Estimates for ideal, clean interfaces

a tetragonal Zr3GeO8 (001)/triclinic HfZrO4 (001) [baddeleyite (001)] junction was studied in ML-predicted r2SCAN+rVV10, where its work of separation (WoS) equals 3.53 J m⁻².
a monoclinic NbAs2 (001)/tetragonal IrO2 (110) junction was studied in ML-predicted r2SCAN+rVV10, where its work of separation (WoS) equals 3.62 J m⁻².
a cubic RbI (110)/cubic Lu2Ti2O7 (110) junction was studied in ML-predicted r2SCAN+rVV10, where its work of separation (WoS) equals 0.45 J m⁻².
a rhombohedral HgIn (01-12)/hexagonal ZrB2 (10-11) junction was studied in ML-predicted r2SCAN+rVV10, where its work of separation (WoS) equals 1.82 J m⁻².
Within ML-predicted r2SCAN+rVV10, Pnma CoB(001) on R-3m NaErS2(10-14) (remark: this method failed a lab check: work of separation) is found to have a work of separation (WoS) of 1.27 J m⁻².
a cubic LaSb (100)/tetragonal Ti2N (111) junction was studied in ML-predicted r2SCAN+rVV10, where its work of separation (WoS) equals 2.01 J m⁻².
Within ML-predicted r2SCAN+rVV10, a rhombohedral AlF3 (10-14)/rhombohedral KYS2 (10-14) junction is found to have a work of separation (WoS) of 0.63 J m⁻².
the AgMg (110)/diamond-structured C (111) interface was studied in ML-predicted r2SCAN+rVV10 (remark: this method failed its lab check), where its interfacial cleavage energy equals 1.01 J m⁻².
Within ML-predicted r2SCAN+rVV10, an orthorhombic TiB (001)/tetragonal Mo3B2 (201) junction is found to have a work of separation (WoS) of 5.02 J m⁻².
a hexagonal BaAg5 (10-10)/hexagonal BaAgP (10-10) junction was studied in ML-predicted r2SCAN+rVV10 (remark: this method failed a lab check: work of separation), where its work of separation (WoS) equals 0.93 J m⁻².
Within ML-predicted r2SCAN+rVV10, a hexagonal BeO (0001)B/cubic InSb (111)A junction is found to have a work of separation (WoS) of 0.74 J m⁻².
Cmcm LaRh(010) on Fm-3m SrSe(100) was studied in ML-predicted r2SCAN+rVV10 (remark: this method failed a lab check: work of separation), where its work of separation (WoS) equals 0.62 J m⁻².
a cubic Ag (111)/cubic NbN (100) junction was studied in ML-predicted r2SCAN+rVV10, where its work of separation (WoS) equals 1.48 J m⁻².
P4/mmm CuAu(110) on I4/mmm Gd2BiO2(001) was studied in ML-predicted r2SCAN+rVV10, where its work of separation (WoS) equals 2.57 J m⁻².
a hexagonal Be (10-10)/orthorhombic La4O4Se3 (100) junction was studied in ML-predicted r2SCAN+rVV10 (remark: this method failed a lab check: work of separation), where its work of separation (WoS) equals 0.95 J m⁻².
a cubic HfRu (100)/rhombohedral Ba2PCl (10-14) junction was studied in ML-predicted r2SCAN+rVV10 (remark: this method failed a lab check: work of separation), where its work of separation (WoS) equals 2.09 J m⁻².